Surrogate-model predictions

hexagonal NbSi<sub>2</sub> (10-10) on a cubic ZrC (100) substrate by ML-estimated r²SCAN+rVV10 → work of separation 2.6 J/m²
cubic Nb (111) on a hexagonal BaAgSb (0001) substrate by ML-estimated r²SCAN+rVV10 (remark: this method failed a lab check: work of separation) → work of separation 1.5 J/m²